Approximate values: calculated results with some random noise added.

The association energy (Al_{Ga}^× + v_{Ga}^× -> (Al_{Ga}-v_{Ga})^×, positive if bound) obtained with approximate PBE0 for Al on Ga's site next to a vacancy of Ga in beta-Ga2O3 (C2/m) (remark: Al_Ga–v_Ga can rearrange into a lower defect; v_Ga can rearrange into a lower defect) is about -0.1 eV.
Approximate hybrid DFT (HSE06) puts the association energy (n-type limit, E_F = E_c, positive if bound) for the vacancy–hydrogen complex (v_{Zn}–H_{i}) in sphalerite (ZnS) at about 0.08 eV.
The ΔE_v (PdSe2 relative to WTe2) that approximate r2SCAN+rVV10 with HSE06 band edges assigns to tungsten ditelluride/palladium diselenide bilayer (remark: this method failed a lab check: barrier for holes) is -0.71 eV.
As for As migration by the interstitial mechanism in MgO (Fm-3m, rock-salt, charge +3), the 3D migration barrier with approximate hybrid DFT (HSE06) comes out at about 2.0 eV.
The ΔE_v (KNbO3 relative to Ba0.5Pb0.5TiO3) that approximate dielectric-dependent hybrid + SOC assigns to a potassium niobate/Ba0.5Pb0.5TiO3 heterostructure grown on Ba0.5Pb0.5TiO3(001) is about -0.7 eV.
The approximate r2SCAN+rVV10 with HSE06 band edges result for the Schottky barrier to the valence band of lanthanum oxide (0001) (P-3m1) contacted by Sc5Si3(0001) (P63/mcm) (remark: this method failed a lab check: a barrier's change between two metals on one substrate) is about 3.42 eV.
With the approximate PBE0 functional, the ε(0/-) − E_v for a carbon-on-oxygen substitution in β-Ga2O3 (C2/m) works out to 3.91 eV.
For the ΔE_m for migration in the (0 0 1) plane of Fe migration by the interstitial mechanism in WS2 (P63/mmc, bulk 2H, charge 0, unpaired electrons: 2), approximate hybrid DFT (HSE06) yields about 0.27 eV.
For the ΔE relative to the closest pair (lowest found, q = -2, d = 4.44 Å) of the carbon–selenium complex (C_{S}–Se_{S}) in 2H-MoS2 (remark: C_S–Se_S(-2) has its parts in two layers), approximate DFT (r2SCAN) yields 0.1 eV.
Next is the Ge/Si0.25Ge0.75(001) heterojunction with an interfacial Ge or Si atom replaced by Mg (1.59 x 10^14 cm^-2) (remark: the alloy is an ordered stand-in), where approximate hybrid DFT (HSE06) puts the interface segregation energy with respect to a bulk-like site in Si0.25Ge0.75 at -0.15 eV.
For the E_seg,min for H dissolved in Ta at 500 K, the approximate DFT (r2SCAN) value is about -0.45 eV.
In the case of Al on Si's site next to Si on N's site in beta-Si3N4 (P63/m), the ε(2+/0) − E_v from approximate DFT (r2SCAN) is 1.34 eV.
In approximate r2SCAN+rVV10, the work of separation W_sep associated with a film of gold(111) (Fm-3m) on Bi2Se3O10(110) (C2/c) (remark: this method failed a lab check: work of separation) is about 0.27 J m⁻².
Estimated ΔE_m for migration in the (0 0 1) plane for interstitial silicon (Si_{i}) diffusion in tetragonal SnO (neutral) (remark: In r2SCAN a form with the displaced host atom further from the guest, or the host further rearranged, lies up to 0.2 eV below the lowest compact form; In r2SCAN, at the lowest form, the triplet lies only +0.07 eV from the closed shell before it relaxes, and no path was calculated in it) (approximate DFT (r2SCAN)): about 2.0 eV.
